Surrogate-model predictions

Within estimated r2SCAN+rVV10, a Pd₃Sn(111)/Pd₅B₂(100) junction is found to have a work of separation W_sep of 2.93 J m⁻². Within estimated r2SCAN+rVV10, I-4 Ni3P(110) on Fm-3m KCl(100) (remark: this method failed a lab check: work of separation) is found to have a work of separation W_sep of 0.44 J m⁻². Within estimated r2SCAN+rVV10, I-4 Ni3P(110) on P6/mmm HfB2(10-11) is found to have a work of separation W_sep of 3.18 J m⁻². Within estimated r2SCAN+rVV10, a TaAs(103)/CuInS₂(110) junction (remark: this method failed a lab check: work of separation) is found to have a work of separation W_sep of 0.72 J m⁻².